Values estimated by a neural network for known or invented materials (not simulated directly).

With ML-r2SCAN with HSE06 band edges, we obtain for ZrNi2Si2 on AlN(0001) (remark: this method failed a lab check) a Schottky barrier Φn of 2.48 eV.
With ML-r2SCAN, we obtain for Sr8Mg3Si2Te2O20 (P63/mmc) an effective mass of electrons of 0.96 m_0.